Estimates, from a fitted model

Table. ML-estimated Debye temperature [K].
CaP₂Pt₂ is 243
Zn₄Cu₅S₃O₁₈ is 395
BW3 (Cmcm) is 426
MoPdV is 363
Pr₂Zr is 180
Tb₁₅S₂₂ (C2/m) is 291
LuO₂Fe is 335
Nd₂Eu₀.₈Zr₁.₂O₇ is 431
SrGe₄ is 267
ScCoN₂ is 569
B₂Ru₂Pd is 420
Nb₀.₆₆Ge₀.₃₄ is 426
Nb₈Pt is 311
K₂LaNiFe₄As₁₄ is 314
NbAlPd2 is 216
Ce₀.₄Y₀.₆ (R3̄m) is 170